Estimates, from a fitted model

Ho2Te4S11 -> ML-estimated incompressibility: 30.7 GPa
ML-estimated bulk modulus (MgEuGe3): 50 GPa
At room temperature, NbEu3O7 has an ML-estimated bulk modulus of 133 GPa.
CAg: ML-estimated bulk modulus = 47.1 gigapascals
Panel (b): Ba0.42Ni4Sb1.97Sn10.03, room-temperature ML-estimated compression modulus 90 gigapascals.
For Re3As4 (C2/m): ML-estimated modulus of compression ≈ 142 GPa